Surrogate-model predictions

Formula & Space group & System & Theory & Remark & Result \\
\hline
hexagonal La2O3 & P-3m1 & H interstitial immediately neighbouring the Ba_La substitutional defect & estimated HSE06 & - & binding energy of the pair in charge state +1 0.28 eV \\
monoclinic HfO2 & P21/c & one As atom in place of a host O atom and a single O interstitial on neighbouring sites & ML-estimated HSE06 & shallow levels aren't counted & +5/+3 charge-state transition energy above the VBM 1.23 eV \\